Values estimated by a neural network for real and hypothetical materials (not first-principles results)

SrTiO3(100) (Pm-3m)/PdS2(001) (Pbca) junction; ML-r²SCAN+rVV10 with HSE06 band edges; valence band offset (film relative to the substrate): -1.21 eV